Estimated by a model fitted to DFT

With surrogate hybrid DFT (HSE06), we obtain for Lu on Hf's site next to interstitial Li in HfO2 (Pca21) an Eb (Fermi level in the middle of the gap, > 0 is attractive) of 0.28 eV.
With ML-predicted hybrid DFT (HSE06), we obtain for a defect pair of N at an interstitial site and Na at an interstitial site (N_{i}–Na_{i}) in beta-Ga2O3 (C2/m) an Eb ((N_{i}-Na_{i})⁰ formed from N_{i}⁻ + Na_{i}⁺, > 0 is attractive) of 0.92 eV.
Calculations on Ca on Al's site next to Ni on Al's site in α-Al2O3 (R-3c) with ML-hybrid DFT (HSE06) yield an Eb ((Ca_{Al}-Ni_{Al})²⁻ formed from Ca_{Al}⁻ + Ni_{Al}⁻, > 0 is attractive) of -0.28 eV.
Calculations on interstitial Be next to interstitial H in diamond-cubic Ge (Fd-3m) with surrogate hybrid DFT (HSE06) yield an Eb ((Be_{i}-H_{i})⁺ formed from Be_{i}⁰ + H_{i}⁺, > 0 is attractive) of 1.74 eV.